Approximate values from a learned model for materials that may not exist (not calculations).

When AlTe₃ (aluminum telluride) in P1 is calculated with ML-hybrid DFT (HSE06), the estimated Eg (direct) is 1.3 eV.
When B4SnO7 in Pmn21 is calculated with ML-DFT (r2SCAN), the electronic dipole polarizability is 12 Å³ per formula unit.